Estimates for ideal, clean interfaces

the orthorhombic IrGe(001)/orthorhombic PtF4(010) interface was studied in ML-predicted r2SCAN+rVV10 (remark: this method failed a lab check: work of separation), where its ideal work of separation (W_sep) equals 2.09 J/m2. Within ML-predicted r2SCAN+rVV10, the W-terminated WC(0001) (tungsten carbide structure)/V(110) interface (remark: this method has passed no lab check, and failed one on pairs that react) is found to have a separation work of 6.08 J/m2.